Estimates from a network trained on simulations for possibly hypothetical materials

Task: estimate the ML-r²SCAN+rVV10 result for a Bi2Sn2RbK5As2(10-1) slab (C2/m).
Answer: ionisation energy 2.52 eV

Q: What does ML-r²SCAN+rVV10 give for a ZnSiO3(100) slab (I-4m2)?
A: The ionisation energy is 7.69 eV.

Task: estimate the ML-r2SCAN result for a SnInAgS4(100) slab (I-4).
Answer: ionisation energy 6.39 eV

Task: estimate the ML-r²SCAN+rVV10 result for a NpO2Br(001) slab (P21/m).
Answer: ionisation energy 7.10 eV

Q: What does ML-r2SCAN give for a V2Mg4O9(10-14) slab (P-3c1)?
A: The ionisation energy is 6.56 eV.

Task: estimate the ML-r2SCAN result for a Sc2NiSe4(20-1) slab (C2/m).
Answer: ionisation energy 5.56 eV

Q: What does ML-r²SCAN+rVV10 give for a Bi2Sr3Te6(0001) slab (R-3m)?
A: The ionisation energy is 5.87 eV.

Q: What does ML-r2SCAN give for the (100) surface of CaMg(AsO4)F (C2/c)?
A: The ionisation energy is 7.38 eV.

Task: estimate the ML-r2SCAN result for the (100) surface of FrInO2 (I-42d).
Answer: ionisation energy 4.09 eV

Task: estimate the ML-r2SCAN result for a Sc2O3(20-1) slab (C2/m).
Answer: ionisation energy 7.16 eV

Q: What does ML-r²SCAN+rVV10 give for a NaH8BC4O4(100) slab (C2/c)?
A: The ionisation energy is 5.55 eV.

Q: What does ML-r²SCAN+rVV10 give for a GaInMgS4(010) slab (Pnnm)?
A: The ionisation energy is 6.76 eV.